None of the values below was calculated or measured; each is a machine-learned estimate of what the named method would yield. Some random noise has been added.

The predicted best-site segregation energy (interface minus semiconductor interior) for As at a site normally held by Si at the junction of Zr5Te4 and Si(110) (remark: an idealized interface), using ML-estimated r2SCAN, is -0.97 eV.
For the trap binding energy (last interstitial only, all species neutral, positive if trapped) of one F atom in an interstitial position held at a monovacancy with one C substituted in its first shell in Si (Fd-3m), ML-estimated HSE06 yields 2.76 eV.
Question: For the Bi(0001)/ruthenium diboride-type RuB2(110) interface after the addition of 1.4e15 H atoms per square centimetre (remark: this method has passed no lab check, and failed one on pairs that react), what is the relaxed work of separation (impurity left on the energetically preferred surface) in ML-estimated r2SCAN+rVV10? Answer: about 0.4 J/m2.
In this work, the neutral-pair binding energy (positive when the pair is more stable than its separate neutral parts) for the nearest-neighbour pair of the Na-on-Si substitution and the Ta_Si substitutional defect in SiGe (F-43m) at the ML-estimated HSE06 level is 1.3 eV.
With exchange and correlation described by ML-estimated HSE06, the association energy (energy released on pairing, with all species neutral) for the 1NN complex of S occupying one Se site with N at an interstitial site in bulk 2H-WSe2 is about 0.43 eV.
The predicted bulk-to-interface transfer energy (dopant energy at the best interface site minus that in the semiconductor) for ZrIr2 (relaxed from COD 1522490) on SiGe(001) with one Al atom in an interstitial position at the interface (remark: an idealized interface), using ML-estimated r2SCAN, is about -3.5 eV.
ML-estimated r2SCAN | the W_i defect at the junction of amorphous Lu0.8Ti0.2O1.6 and Si(001) (remark: an idealized interface; a learned potential made the glass) | interface segregation energy (referenced to the dopant inside the semiconductor, negative if the best interface site attracts it) | about -0.3 eV
System: the first-neighbour pair formed by the O_i defect and interstitial Nb in Ge; functional: ML-estimated HSE06; binding energy (separated minus paired, all defects neutral): 0.9 eV.
We report the ML-estimated HSE06 binding energy (separated minus paired, all defects neutral) for interstitial Al and the Mn-on-Si substitution in adjacent positions in the silicon lattice as about 2.4 eV.
The interfacial segregation energy obtained with ML-estimated r2SCAN for an interstitial Pd atom at the Si(110) face beneath a layer of Zr5Ge3 (remark: an idealized interface) is about -2.2 eV.
